ML-r2SCAN predicts that Ba1 Ca1 Pd2 Zn4 in No. 1 has a cohesive energy per atom of 2.7 eV per atom. ML-r²SCAN+rVV10 gives ZnAg2BaTe3Se in Cm a cohesive energy per atom of 3.2 eV per atom. ML-r2SCAN predicts that Ge2 Rh3 in No. 63 has a cohesive energy per atom of 5.3 eV per atom. ML-r2SCAN predicts that CoPd2Ga4 in R-3m has a cohesive energy per atom of 3.8 eV per atom. ML-r2SCAN gives Au1 Cu3 Zn3 in No. 2 a cohesive energy per atom of 2.9 eV per atom. ML-r2SCAN gives C5 Hf6 Mo1 in No. 12 a cohesive energy per atom of 7.7 eV per atom. ML-r²SCAN+rVV10 predicts that Ge24 K1 Sn6 Te32 W1 in No. 160 has a cohesive energy per atom of 3.3 eV per atom. ML-r²SCAN+rVV10 gives Cs2 F3 O3 Tc1 in No. 156 a cohesive energy per atom of 4.6 eV per atom. ML-r²SCAN+rVV10 predicts that Pt1 Sb2 Se8 Sr1 Y2 in No. 152 has a cohesive energy per atom of 4.4 eV per atom. ML-r2SCAN gives Cd17 La2 in No. 166 a cohesive energy per atom of 1.7 eV per atom. ML-r2SCAN gives Cs1 F9 Hg3 in No. 191 a cohesive energy per atom of 2.5 eV per atom. ML-r2SCAN predicts that Mg2 O12 Sn1 Sr2 Ti3 in No. 146 has a cohesive energy per atom of 6.0 eV per atom. ML-r2SCAN gives In1 La1 Pt1 in No. 189 a cohesive energy per atom of 5.1 eV per atom. ML-r2SCAN predicts that Ac4 Pt3 Te1 in No. 38 has a cohesive energy per atom of 5.5 eV per atom. ML-r2SCAN gives Co1 Mg1 in No. 156 a cohesive energy per atom of 3.2 eV per atom. ML-r2SCAN gives PuRhB4 in Pbam a cohesive energy per atom of 6.2 eV per atom. ML-r²SCAN+rVV10 predicts that Br8 Pb5 in No. 12 has a cohesive energy per atom of 3.0 eV per atom. ML-r2SCAN gives Al1 Cd3 Rb2 in No. 51 a cohesive energy per atom of 1.7 eV per atom. ML-r2SCAN predicts that Ca1 Ni3 Se4 in No. 191 has a cohesive energy per atom of 4.0 eV per atom. ML-r2SCAN gives Bi2 Ca3 Zn1 in No. 1 a cohesive energy per atom of 2.8 eV per atom. ML-r2SCAN predicts that Ag3 Se4 Ti1 in No. 215 has a cohesive energy per atom of 3.4 eV per atom. ML-r2SCAN predicts that Sc8Ir in C2/m has a cohesive energy per atom of 4.6 eV per atom. ML-r2SCAN gives Gd1 Mn1 in No. 63 a cohesive energy per atom of 3.5 eV per atom. ML-r2SCAN gives ZrNb2N in P4/nmm a cohesive energy per atom of 6.8 eV per atom.